None of the values below was calculated or measured; each is a machine-learned estimate of what the named method would yield. Some random noise has been added.

For an interface between RhSn2 and Si(001) containing the Pd_i defect (remark: an idealized interface), the segregation energy (best interface site versus semiconductor bulk, negative values favour pile-up) at the ML-estimated r2SCAN level of theory is -1.0 eV.
For a system consisting of an extra Fe atom between lattice sites sitting between the ZrMo2 (relaxed from COD 1522745) film and the Si(001) surface (remark: an idealized interface), the ML-estimated r2SCAN best-site segregation energy (interface minus semiconductor interior) is about -2.3 eV.
In the ML-estimated r2SCAN description of substitutional C located at the Si(001)/Lu (hcp) boundary (remark: an idealized interface), the dopant segregation energy (best interface site relative to the semiconductor interior, negative if the interface is preferred) is about -0.6 eV.
System: an extra N atom between lattice sites at the Ba/Si(001) interface (remark: an idealized interface); functional: ML-estimated r2SCAN; energy of segregation (dopant at the optimal interface site minus dopant in the semiconductor): -2.6 eV.
Note that the ML-estimated r2SCAN interfacial dopant segregation energy for the Hf_i defect at the interface of Si(001) with an overlayer of TaGe2 (remark: an idealized interface) is about -3.0 eV.
